Estimates from a network trained on simulations for possibly hypothetical materials (not first-principles results):

| Formula | Symmetry | Theory | Remark | Estimated bandgap [eV] |
|---|---|---|---|---|
| SrSn9TeSe7S3 | P-1, #2 | ML-DD-r2SCANH with spin-orbit coupling | - | 1.03 |
| Ba2Mg17 | R-3m, #166 | ML-HSE | - | 0.00 |
| VO(BO3) | P3 | ML-HSE | - | 4.16 |
| CdCs2GeSe2O2 | C2, #5 | ML-G0W0 with spin-orbit coupling | - | 4.11 |
| Pd3SnGe | Pmc2_1, #26 | ML-HSE | - | 0.00 |
| Hg3GeTe2F6 | Cccm, #66 | ML-DD-r2SCANH with spin-orbit coupling | - | 3.64 |
| Rb2LiInF6 | Fm-3m | ML-HSE | - | 7.82 |
| NiRhSbO5 | P-1, #2 | ML-HSE | - | 2.52 |
| Pb3Ni2GeHf3S15 | P-1, #2 | ML-HSE | - | 1.43 |
| Ca3MgO4 | Cmmm, #65 | ML-HSE06+D3 | - | 5.71 |
| YNb4B3Cl4O14 | C2/m, #12 | ML-HSE | - | 3.53 |
| ScZrBi | I4/mmm, #139 | ML-HSE | - | 0.00 |
| Na3MgTl4 | I4/mmm, #139 | ML-HSE | - | 0.00 |
| Pb2ZrSiO6 | R3m, #160 | ML-DD-RSH-CAM with spin-orbit coupling | - | 4.23 |
| SrCaSnS4 | P4bm, #100 | ML-HSE | - | 2.83 |
| Pt3Ga2Se4 | C2/c, #15 | ML-HSE | - | 0.00 |
| CaNd2Ga2O7 | R32, #155 | ML-DD-r2SCANH with spin-orbit coupling | 4f levels left out | 6.40 |
| ZrFeSn2 | P-4m2 | ML-HSE | - | 0.00 |
| AsSBr | P21 | ML-GW (G0W0@r2SCAN) | - | 3.39 |
| SiSeF8 | P4_1, #76 | ML-HSE | - | 7.12 |
| FrNi2P2AuS2 | Pbca, #61 | ML-HSE | - | 1.48 |
| Sc2PtO5 | Cm | ML-HSE | - | 3.23 |
| CrAs2Te2 | P3m1, #156 | ML-GW (G0W0@r2SCAN) | - | 0.57 |
| Cs3Ag2PdF9 | P-3m1, #164 | ML-HSE | - | 0.06 |